Approximate values from a learned model for possibly hypothetical materials (not simulated directly).

Calculations on the Mn_S defect in Li2MnS2 [I4/mmm, #139] (growth conditions giving the lowest defect formation energy) with ML-r²SCAN with HSE06 band edges (remark: further charges may be stable) yield a formation energy for E_F in the middle of the band gap of 2.92 eV.